At the ML-r2SCAN level, Ga2AsSe4 (P4/nnc, No. 126) shows a bulk modulus B of 23.5 GPa.